{"compound": "a-Ge–Si–Se (52 at.% Ge, 12 at.% Si and 36 at.% Se)", "method": "ML-r2SCAN+rVV10", "remark": "a learned potential made the glass", "mean bond length [Å]": 2.441}
{"compound": "a-Ni–Ge–Te (27 at.% Ni, 42 at.% Ge and 31 at.% Te)", "method": "ML-r2SCAN+rVV10", "remark": "a learned potential made the glass", "mean bond length [Å]": 2.562}